Wherever a method is named below, the value is a machine-learned estimate of what it would give, not a calculation or measurement. Some random noise has been added.

For an interface between NbCr2 and Si (111) containing an extra Au atom between lattice sites (remark: an idealized interface), the interface segregation energy at the estimated r²SCAN level of theory is -3.2 eV.
In estimated HSE, the E_b (neutral defects, energy cost of separating the pair) associated with Y on Si's site next to interstitial Nb in diamond cubic Si (Fd-3m) is 2.50 eV.
The binding energy (neutral pair from neutral constituents, energy released on pairing) that estimated HSE assigns to a Na–Pt defect pair (Na_Ge–Pt_Ge) in diamond-cubic Ge is 1.5 eV.
Modelling the Br-Bi pair (BrO–BiIn) in bixbyite In2O3 (Ia-3) with estimated HSE, one finds that the binding energy (positive if they attract) (between neutral defects) is about 0.19 eV.
For La on Y's site next to interstitial Co in cubic Y2O3 (Ia-3), estimated HSE gives the E_b (neutral pair from neutral constituents, positive if bound) as 1.13 eV.
If estimated HSE is used for a single As3NV defect in Si-I, the resulting total complex binding energy (summed formation energies of the neutral constituents minus that of the neutral cluster) is about 7.7 eV.
Going by estimated r²SCAN, the segregation energy for a single Mg atom replacing Si at the interface that Si (111) forms with Sr (fcc) (remark: an idealized interface) should be about -3.8 eV.
For a pair made of F on the O site and Si on the Ga site (F(O)–Si(Ga)) in beta-gallium(III) oxide (C2/m), estimated HSE gives the binding energy (positive if they attract) (between neutral defects) as -0.1 eV.
Our estimated r²SCAN+rVV10 estimate of the relaxed adhesion energy (work per area to split the interface, minimized over which surface keeps the impurity) for a film of CuAu (101) on rock salt-type TaN (110) with O at 0.83 monolayer coverage at the interface (remark: this method has passed no lab check, and failed one on pairs that react) is 0.5 J/m2.
